Surrogate-model predictions for real and hypothetical materials (not first-principles results):

amorphous B₀.₅₅Si₀.₄₅O₁.₁₃N₀.₃₉₇ / ML-r2SCAN+rVV10 (remark: a learned potential made the glass) / mass density 2.1 g cm⁻³
Ta₂Mo₃Ni [#194], (10-13)-oriented surface / ML-DFT-r2SCAN / surface energy per unit area 3.0 J/m2
TiMnAl₅S [#139] / ML-DFT-r2SCAN / E_f -0.4 eV per atom
IrSn/Si (110), with interfacial Hf / ML-r2SCAN with HSE06 band edges (remark: this method failed a lab check) / E_c − E_F at the interface 0.5 eV
GaAlN2 [P3m1], Mg on Al's site / ML-r2SCAN with HSE06 band edges (remark: further charges may be stable) / trap level E_t − E_v (0/-1) 0.6 eV
Mn₂Pt₅Au [#123] / ML-DFT-r2SCAN / average linear thermal expansivity at room temperature 11 ppm/°C
PSF16 [Pm] / ML-r2SCAN+rVV10 / modulus of rigidity 4.0 GPa
Nb₂AuAl [#123] / ML-DFT-r2SCAN / estimated energy band gap 0.0 eV
amorphous Cu84Hf16 oxide / ML-r2SCAN with HSE06's shift (remark: a learned potential made the glass; this method failed a lab check) / estimated Tauc-plot optical bandgap 3.4 eV
monolayer GaTe on NiSi2(110) / ML-r2SCAN+rVV10 / unrelaxed work of separation W_sep 0.3 J/m2
SnB₃O₆ [#14] / ML-DFT-r2SCAN / estimated energy band gap 3.6 eV
Au (100)/1L WSSe (Se side down) junction / ML-r2SCAN+rVV10 with HSE06 band edges (remark: this method failed a lab check) / E_c − E_F at the interface 1.1 eV
ThCaSe [#139], (110)-oriented surface / ML-DFT-r2SCAN / surface energy per unit area 0.7 J/m2
Ba₂Ca₄Sc₂Nb₃GaO₁₈ [#164] / ML-DFT-r2SCAN / E_f -3.2 eV per atom
Ru₃OF₅ [#12], temperature: 300 K / ML-r2SCAN+U / phonon thermal conductivity of the isotopically pure crystal 11 W/m·K
BaAg₂O₂ [#164] / ML-evGW0 / estimated energy band gap 2.0 eV
ZrSiSe/1L ZrS₃ junction / ML-r2SCAN+rVV10 with HSE06 band edges (remark: this method failed a lab check) / E_c − E_F at the interface 0.3 eV
AgMg2InSe4 [Cm], Er on In's site, in the growth that favours it most / ML-r2SCAN+rVV10 with HSE06 band edges (remark: further charges may be stable) / formation energy (E_F = E_g/2) 0.9 eV
AlAs₃O₆ [#33] / ML-DFT-HSE06 / E_f -1.6 eV per atom
Sr₁₂Al₄As₃N₉ [#176] / ML-DFT-r2SCAN / modulus of rigidity 36 GPa
Cs₃Te₂S [#157] / ML-DFT-r2SCAN / modulus of rigidity 4.6 GPa
KRb₂Y₃TeS₈ [#5], (100)-oriented surface, from the bulk band edges / ML-r2SCAN+rVV10 / ionisation energy 3.9 eV
LiTaAl2 [P4/mmm] / ML-DFT-r2SCAN / ρ(300 K) 10 micro-ohm cm
NaGd₃Al₆GeS₁₆ [#173] / ML-DFT-r2SCAN / electronic dielectric constant 5.3